Estimated by a model fitted to DFT

Formula & Functional & Remark & Work of separation [J/m²] \\
\hline
film of orthorhombic Ag$_{3}$Sn (100) on TiSi$_{2}$ (010) (Cmcm) & ML-estimated r2SCAN+rVV10 & - & 2.16 \\
film of rhombohedral Y$_{2}$C (0001) on orthorhombic WTe$_{2}$ (001) & ML-estimated r2SCAN+rVV10 & - & 2.05 \\
film of WC-type ZrTe (10$\bar{1}$1) on hexagonal HfB$_{2}$ (11$\bar{2}$0) & ML-estimated r2SCAN+rVV10 & - & 3.35 \\
film of cubic ScPt (110) on hexagonal Zr (0001) & ML-estimated r2SCAN+rVV10 & - & 3.08 \\
film of γ-Ni (111) on hexagonal Sc$_{5}$Si$_{3}$ (0001) & ML-estimated r2SCAN+rVV10 & - & 3.64 \\
film of hexagonal Ru (10$\bar{1}$0) on hexagonal BN (0001) & ML-estimated r2SCAN+rVV10 & this method failed a lab check: work of separation & 0.61 \\
film of cubic Laves phase NdMg$_{2}$ (111) on antifluorite Be$_{2}$C (111) & ML-estimated r2SCAN+rVV10 & this method failed a lab check: work of separation & 1.28 \\
film of inverse perovskite Ti$_{3}$InN (110) on rhombohedral Ti$_{8}$C$_{5}$ (0001) & ML-estimated r2SCAN+rVV10 & - & 4.26 \\
Pnma GdScO3(110) on Pnma YScO3(110) & ML-estimated r2SCAN+rVV10 & - & 3.99 \\
film of monoclinic Ir$_{4}$Si$_{5}$ (100) on α-GaGeTe (0001) & ML-estimated r2SCAN+rVV10 & this method failed a lab check: work of separation & 0.5 \\
film of cubic Li$_{2}$Se (111) on tetragonal RbN$_{3}$ (100) & ML-estimated r2SCAN+rVV10 & - & 0.43 \\
Ta(110) on TeO2(101) (paratellurite structure) & ML-estimated r2SCAN+rVV10 & this method failed a lab check: a work of adhesion's change between two substrates & 3.65 \\
film of cubic Ca (110) on tetragonal ZnSiAs$_{2}$ (101) & ML-estimated r2SCAN+rVV10 & this method failed a lab check: work of separation & 1.94 \\
film of tetragonal Ti$_{3}$Ge (110) on rutile-type RuO$_{2}$ (100) & ML-estimated r2SCAN+rVV10 & - & 4.91 \\
film of tetragonal Mo$_{5}$Si$_{3}$ (100) on face-centered cubic Pd (111) & ML-estimated r2SCAN+rVV10 & - & 4.58 \\
film of hexagonal Ru (0001) on tetragonal TbPO$_{4}$ (100) & ML-estimated r2SCAN+rVV10 & this method failed a lab check: work of separation & 1.01 \\